# Neural-network predictions for materials that may not exist

When a neutral P vacancy in BeZnP2 in Cmcm, No. 63 (in the phosphorus-rich limit) is calculated with ML-r²SCAN, the unrelaxed formation energy E_f is 2.0 eV.

We ran ML-r2SCAN+rVV10 on a neutral Zn vacancy in ordered Mg0.5Zn0.5Se in I-42d, No. 122 (in the zinc-rich limit) and found that its unrelaxed formation energy E_f is 4.5 eV.

We ran ML-r²SCAN on a neutral Tl vacancy in Y3Mg2Au3Tl in Amm2, No. 38 (in the thallium-rich limit) and found that its unrelaxed formation energy E_f is 1.8 eV.

When a neutral In vacancy in ordered InSb0.75As0.25 in P-43m, No. 215 (in the indium-rich limit) is calculated with ML-r2SCAN+rVV10, the unrelaxed formation energy E_f is 3.4 eV.

We ran ML-r²SCAN on a neutral Ga vacancy in Zn4GaSi3 in P21/m (Ga-rich) and found that its unrelaxed formation energy E_f is 1.0 eV.

When a neutral O vacancy in AlRuO4 in P21/c, No. 14 (in the oxygen-rich limit) is calculated with ML-r²SCAN, the unrelaxed formation energy E_f is 4.1 eV.

When a neutral O vacancy in LaGdTi2O7 in Imma, No. 74 (in the oxygen-rich limit) is calculated with ML-r²SCAN, the unrelaxed formation energy E_f is 6 eV.

When a neutral Se vacancy in K3In2Se2 in R-3m, No. 166 (in the selenium-rich limit) is calculated with ML-r²SCAN, the unrelaxed formation energy E_f is 4.0 eV.